Surrogate-model predictions

With ML-predicted r2SCAN+rVV10, we obtain for P4/nmm TmOI(001) on I4/mmm Sr2ZnN2(110) a work of separation of 0.36 J/m².

With ML-predicted r2SCAN+rVV10, we obtain for RuAl(110) in contact with KCl(001) (rock salt type) (remark: this method failed a lab check: a work of adhesion's change between two substrates) a work of separation of 0.43 J/m².